These notes report only estimates from a machine-learned model of what the named methods would give, not calculations or measurements. Some random noise has been added.

Checked the estimated DFT (r2SCAN) work of separation after relaxation for ZrO2(111) (baddeleyite type) covered first with 1.2e15 atoms/cm² of O and then with Cr(110) (remark: not checked against measurements) and got 0.84 J m⁻².
We report the estimated hybrid DFT (HSE06) total binding energy for the vacancy-dopant cluster AsIn3V in diamond-cubic Ge (Fd-3m) (remark: all defects neutral) as about 4.4 eV.
Based on estimated hybrid DFT (HSE06), the neutral-interstitial binding energy for Co at an interstitial site bound to a complex of one vacancy and two Al on adjoining lattice sites in diamond-cubic germanium is estimated at 2.43 eV.
We report the estimated hybrid DFT (HSE06) association energy (energy cost of separating the pair) for neutral defects for a vacancy of F next to interstitial B in CaF2 (Fm-3m) as about 2.3 eV.
For the complex binding energy (energy released on pairing) for neutral defects of the F_O-Sb_O associate in monoclinic ordered Hf0.5Zr0.5O2 (Pc, an ordered alloy), estimated hybrid DFT (HSE06) yields 2.39 eV.
Our estimated hybrid DFT (HSE06) estimate of the binding energy Eb for neutral pair from neutral constituents (> 0 is attractive) for vanadium on Ge's site next to interstitial Ag in zinc-blende SiGe (F-43m, an ordered alloy) is about 2.1 eV.
The estimated hybrid DFT (HSE06) result for the pairwise binding energy of WS2 monolayer with the Li adatom sitting right next to substitutional Br on the S site (remark: all defects neutral) is 1.5 eV.
The estimated hybrid DFT (HSE06) functional places the neutral-interstitial binding energy for one H atom in an interstitial position trapped by a dopant-vacancy complex of composition Mg4V in Ge (germanium) at 2.7 eV.
If you need the interfacial segregation energy (energy at the preferred interface site, taking the semiconductor interior as zero) for a single Cr interstitial at the interface of ZrSi on Ge(110) (remark: an idealized interface), estimated DFT (r2SCAN) gives about -3.21 eV.
The estimated hybrid DFT (HSE06) functional places the E_bind (neutral pair from neutral constituents, energy cost of separating the pair) for the Ti-S pair (Ti_i–S_i) in gallium phosphide at about 1.70 eV.
Q: What is the estimated hybrid DFT (HSE06) binding energy (positive if they attract) (between neutral defects) for Li on Y's site next to interstitial Ti in cubic Y2O3 (Ia-3)? A: 8.5 eV.
Estimated r2SCAN+rVV10 relaxed separation work for the interface between TiN(001) and rock salt-type NaCl(001) containing 3.9e14 atoms/cm² of Cl (remark: this method failed a lab check: a work of adhesion's change between two substrates): 0.4 J m⁻².
